Q: What does ML-r2SCAN meta-GGA give for Ni₁₂CuAl₂Hf₂Y (P4̄2m, tetragonal)?
A: The unscreened plasma frequency is 2.7 eV.

Task: estimate the ML-r2SCAN meta-GGA result for Sn₃Nb₂Hf₃ (P6₃/mcm, hexagonal).
Answer: unscreened plasma frequency 2.5 eV

Q: What does ML-r2SCAN meta-GGA give for Al₅Cu₂Ca (Immm, orthorhombic)?
A: The unscreened plasma frequency is 5.2 eV.

Q: What does ML-r2SCAN meta-GGA give for PdRu₂Sc₃ (P4/mmm, tetragonal)?
A: The unscreened plasma frequency is 5.2 eV.

Q: What does ML-r2SCAN meta-GGA give for Na₇CN₂ (R3̄m, rhombohedral)?
A: The unscreened plasma frequency is 4.0 eV.

Q: What does ML-r2SCAN+U+rVV10 give for La₃I₇Br (P3m1, trigonal)?
A: The unscreened plasma frequency is 0.9 eV.

Task: estimate the ML-r2SCAN meta-GGA result for SnAg₁₀CuSr₁₂ (Cmmm, orthorhombic).
Answer: unscreened plasma frequency 3.4 eV

Q: What does ML-r2SCAN meta-GGA give for In₄Ge₇SbRh₁₂ (P3̄1m, trigonal)?
A: The unscreened plasma frequency is 4.0 eV.

Q: What does ML-r2SCAN meta-GGA give for ZnAuPdY (R3m, rhombohedral)?
A: The r2SCAN plasma frequency is 5.7 eV.

Task: estimate the ML-r2SCAN+rVV10 result for NiTe16As4IrRh2 (C2/m).
Answer: unscreened plasma frequency 2.2 eV

Q: What does ML-r2SCAN meta-GGA give for HoO (Fm-3m)?
A: The unscreened plasma frequency is 7.1 eV.

Task: estimate the ML-r2SCAN meta-GGA result for SnNi₂ZrSb (P2₁, monoclinic).
Answer: unscreened plasma frequency 2.9 eV